Learned estimates of DFT results for possibly hypothetical materials

Task: estimate the ML-DFT-HSE06 result for TiAgCsSe3 (P2_1/m).
Answer: predicted band gap 0.97 eV

Task: estimate the ML-DD-RSH-CAM with spin-orbit coupling result for La2H2TeSe (P-3m1).
Answer: predicted band gap 2.38 eV

Q: What does ML-DFT-HSE06 give for MgNa2S2 (Pbca)?
A: The predicted band gap is 3.88 eV.

Q: What does ML-HSE06 with spin-orbit coupling give for NiAlBiSiP4 (I-4)?
A: The predicted band gap is 0.33 eV.